| compound | symmetry | system | theory | ΔE_f [eV] |
|---|---|---|---|---|
| SrCa₂Sn₆Rh₆ | Pmm2, orthorhombic | neutral Va_Sn, Sn-rich | ML-DFT-r2SCAN | 2.39 |